Neural-network predictions for materials that may not exist (not calculations):

Crystal & Space group & System & Theory & Result \\
\hline
RhSrK & Pnma, orthorhombic & (101) face & ML-r2SCAN+rVV10 & ionization energy 2.3 eV \\
Co2ZnF6 & P-31m, trigonal & - & ML-r2SCAN+U+rVV10 & estimated E_gap 3.7 eV \\